Properties predicted by machine learning for materials that may not exist (not simulated directly).

In6Se3S2O4 (P4/n)
functional: ML-r²SCAN, of the electrons alone, at long wavelengths
birefringence: 0.122